Estimates, from a fitted model

Columns: ML-estimated longitudinal velocity [m/s]; ML-estimated melting point [K]; ML-estimated formation enthalpy per atom [eV/atom]
LuNi0.9Co0.1Sb = 4500 1700 -0.89
YAlNi$_{3.84}$Tm$_{0.16}$ = 5479 1600 -0.53
Fe$_{0.85}$Ga$_{0.15}$ = 5547 1500 -0.08
Fe$_{5}$Sb$_{1.5}$As$_{1.5}$ = 4400 1200 -0.09
Sr0.74Fe0.18Mg0.08Al1.9303Sc0.0597O4 = 7084 1900 -3.34
EuCo$_{1.9}$Ni$_{0.1}$As$_{2}$ = 4000 1500 -0.70
Bi2 Zn3 = 2900 730 -0.02
BaNi$_{1.7}$Co$_{0.3}$As$_{2}$ = 4100 1400 -0.70
Cu$_{0.5}$Ag$_{0.5}$InTe$_{2}$ = 3400 1000 -0.31
CdTiNi2Sb2 = 4500 1200 -0.46
Ba3 Se1 = 2500 1300 -1.15
Yb8Zn14.21Cu3.79Sb28 = 3600 1000 -0.46
NaCl$_{0.98}$H$_{0.02}$ = 4500 1000 -2.10
Ag1 Bi1 O1 Te1 = 3100 1100 -0.60
Cd1 Sb2 Sn1 = 3500 680 -0.05
Be$_{0.7}$Mg$_{1.3}$Si$_{0.79}$Sn$_{0.2}$Sb$_{0.01}$ = 7464 1300 -0.15
Fe$_{1.9}$Mn$_{0.1}$SiO$_{4}$ (Pnma) = 6800 1600 -2.21
Pt1 Sn1 Y1 = 4300 2000 -1.11
ScSi$_{3.6}$P$_{2.4}$ = 7820 1500 -0.53
Ga$_{0.12}$Cu$_{2}$Se$_{3}$Ge$_{0.88}$ = 3600 1000 -0.32
BaCaZnAs2 = 4200 1500 -1.08
Ag3 Cs1 Lu2 Se5 (Cmcm) = 3100 1400 -1.21
As4 Ca3 Ga2 = 4600 1500 -0.94
Gd$_{0.8}$Tb$_{0.2}$ = 2900 1400 -0.09